Surrogate-model predictions

film of rock-salt HoS(100) on zinc-blende AlSb(100) by ML-estimated r2SCAN+rVV10 (remark: this method failed a lab check: work of separation) → work of separation 1.08 J m⁻²
film of orthorhombic V3B4(110) on orthorhombic CaAg(010) by ML-estimated r2SCAN+rVV10 → work of separation 2.16 J m⁻²
I41/amd ScVO4(110) on I4/mcm RbN3(101) by ML-estimated r2SCAN+rVV10 → work of separation 0.69 J m⁻²
film of C15 NdPt2(110) on cubic TiC(100) by ML-estimated r2SCAN+rVV10 → work of separation 2.56 J m⁻²
Pm-3m TbZn(111) on P42/nmc HfO2(001) by ML-estimated r2SCAN+rVV10 (remark: this method failed a lab check: work of separation) → work of separation 1.84 J m⁻²
film of hexagonal Ru(0001) on cubic SrHg(100) by ML-estimated r2SCAN+rVV10 → work of separation 2.46 J m⁻²
film of fcc Al(110) on rhombohedral RbErS2(10-11) by ML-estimated r2SCAN+rVV10 (remark: this method failed a lab check: work of separation) → work of separation 0.67 J m⁻²
P63/mmc ScTe(10-10) on R-3m RbTbSe2(11-20) by ML-estimated r2SCAN+rVV10 (remark: this method failed a lab check: work of separation) → work of separation 0.5 J m⁻²
P-421c Pd4S(100) on Pnma ZrGe(010) by ML-estimated r2SCAN+rVV10 → work of separation 3.73 J m⁻²
film of fcc Au(111) on layered LiNbO2(0001) by ML-estimated r2SCAN+rVV10 (remark: this method failed a lab check: work of separation) → work of separation 1.14 J m⁻²
film of tetragonal Ta2Si(101) on SiO2(001) [P41212] by ML-estimated r2SCAN+rVV10 (remark: this method failed a lab check: work of separation) → work of separation 2.46 J m⁻²
film of fergusonite GdNbO4(010) on trigonal HfS2(0001) by ML-estimated r2SCAN+rVV10 → work of separation 0.22 J m⁻²
film of tetragonal Ba2PbO4(110) on cubic GaN(100) by ML-estimated r2SCAN+rVV10 → work of separation 2.59 J m⁻²
film of bcc V(111) on cubic RuAl(100) by ML-estimated r2SCAN+rVV10 → work of separation 7.29 J m⁻²
film of hexagonal Ti2AlC(0001) on cubic RuS2(100) by ML-estimated r2SCAN+rVV10 (remark: this method failed a lab check: work of separation) → work of separation 3.83 J m⁻²
film of cubic LaPb3(111) on hexagonal PdTe(0001) by ML-estimated r2SCAN+rVV10 → work of separation 1.85 J m⁻²
film of delafossite PtCoO2(01-12) on cubic TiNiSn(110) by ML-estimated r2SCAN+rVV10 (remark: this method failed a lab check: work of separation) → work of separation 3.47 J m⁻²
film of hexagonal TaS2(0001) on tetragonal Rb2HgO2(001) by ML-estimated r2SCAN+rVV10 (remark: this method failed a lab check: work of separation) → work of separation 0.4 J m⁻²
Fm-3m NaCl(100) on Pnma CaSnO3(001) by ML-estimated r2SCAN+rVV10 → work of separation 0.53 J m⁻²
film of ZrSi2-type HfGe2(010) on B2 VTc(110) by ML-estimated r2SCAN+rVV10 → work of separation 3.95 J m⁻²
Ti(0001) on Pd-ended PdCoO2(0001) (delafossite structure) by ML-estimated r2SCAN+rVV10 (remark: this method has passed no lab check, and failed one on pairs that react) → work of separation 6.63 J m⁻²
film of hexagonal SrPd5(0001) on orthorhombic IrGe(001) by ML-estimated r2SCAN+rVV10 → work of separation 3.45 J m⁻²
Re(0001)/C49-structured TiSi2(111) by ML-estimated r2SCAN+rVV10 (remark: this method has passed no lab check, and failed one on pairs that react) → work of separation 3.97 J m⁻²
film of tetragonal TiAl(101) on orthorhombic La3TaO7(110) by ML-estimated r2SCAN+rVV10 (remark: this method failed a lab check: work of separation) → work of separation 1.58 J m⁻²